Surrogate-model predictions

compound	space group	system	functional	result
diamond-cubic Ge	Fd-3m	Au on Ge's site next to interstitial Cr	surrogate hybrid DFT (HSE06)	binding energy (positive if they attract) (Fermi level at the conduction band's bottom) 1.43 eV
GaP	F-43m	Be migration by the vacancy mechanism, zinc-blende, on Ga's site, paired with a vacancy of Ga, charge -4	ML-predicted DFT (r2SCAN)	migration barrier 2.08 eV
Si2N2O	Cmc21	pair made of niobium replacing silicon and a hydrogen interstitial (Nb_{Si}–H_{i})	ML-estimated hybrid DFT (HSE06)	binding energy (positive if they attract) (Nb_Si(+1) + H_i(+1) → Nb_Si–H_i(+2)) -0.46 eV
wurtzite GaN	P63mc	interstitial F next to interstitial N	ML-estimated hybrid DFT (HSE06)	binding energy (positive if they attract) (F_i(-1) + N_i(-1) → F_i–N_i(-2)) 0.16 eV
rutile GeO2	P42/mnm	pair made of niobium replacing germanium and antimony replacing germanium (NbGe–SbGe)	surrogate hybrid DFT (HSE06)	binding energy (positive if they attract) (Nb_Ge(+1) + Sb_Ge(+1) + 2 e⁻ → Nb_Ge–Sb_Ge(0)) -0.2 eV
ZnS	F-43m	La migration by the vacancy mechanism, zinc-blende, on Zn's site, paired with a vacancy of Zn, charge -1	ML-hybrid DFT (HSE06)	migration barrier 1.83 eV
h-BN	P63/mmc	I on N's site next to S on N's site	ML-estimated hybrid DFT (HSE06)	binding energy (positive if they attract) (between neutral defects) 0.42 eV
β-Si3N4	P63/m	interstitial zinc diffusion, 2+ charge state	ML-predicted DFT (r2SCAN)	migration barrier 0.06 eV
fcc Al	Fm-3m	interstitial oxygen diffusion	ML-DFT (r2SCAN)	migration barrier 0.85 eV
zinc-blende Si0.5Ge0.5	F-43m	pair made of hydrogen replacing germanium and magnesium replacing germanium (HGe–MgGe), ordered alloy	ML-hybrid DFT (HSE06)	binding energy (positive if they attract) (H_Ge(-1) + Mg_Ge(-2) → H_Ge–Mg_Ge(-3)) 0.14 eV
bixbyite In2O3	Ia-3	V_{O}-mediated Br_{O} diffusion, 3+ charge state	ML-DFT (r2SCAN)	migration barrier 2.1 eV
monoclinic ZrO2	P21/c	pair made of gallium replacing zirconium and a vanadium interstitial	ML-estimated hybrid DFT (HSE06)	binding energy (positive if they attract) (Ga_Zr(-1) + vanadium_i(+3) → Ga_Zr–vanadium_i(+2)) 1.56 eV
diamond cubic Si	-	pair made of a substitutional silver dopant and a carbon interstitial (Ag_{Si}–C_{i})	estimated hybrid DFT (HSE06)	binding energy (positive if they attract) (Ag_Si(-1) + C_i(-1) → Ag_Si–C_i(-2)) 1.48 eV
rock-salt MgO	Fm-3m	V_{O}-mediated Br_{O} diffusion, 1+ charge state	estimated hybrid DFT (HSE06)	migration barrier 4.58 eV
alpha-SnO	-	pair made of indium replacing tin and a chromium interstitial (In_{Sn}–Cr_{i})	ML-estimated hybrid DFT (HSE06)	binding energy (positive if they attract) (between neutral defects) 1.19 eV
bulk 2H-WSe2	P63/mmc	interstitial nickel diffusion, 1+ charge state	estimated hybrid DFT (HSE06)	migration barrier 0.82 eV